Estimates from a network trained on simulations for known or invented materials (not simulated directly).

[ML-r²SCAN] Ti2TlC (space group R-3m): net magnetic moment μ = 0.000 μ_B/atom